A fitted model's guesses for real and hypothetical materials:

With ML-r²SCAN+rVV10, we obtain for MoHg₇Tl₁₆Te₁₆ (P1, No. 1) an estimated energy band gap of 0.31 eV.